{"formula": "Li6Ca2Ce3Pu3Se16", "sg": "#43", "xc": "ML-DFT-r2SCAN", "α_V/3 at 300 K [ppm/°C]": 18}